Machine-learning estimates for possibly hypothetical materials (not simulated directly)

With an ML model of a learned potential, we obtain for glassy Al0.76La0.12Si0.07Mg0.05O1.51 a density of 3.43 g/cm^3.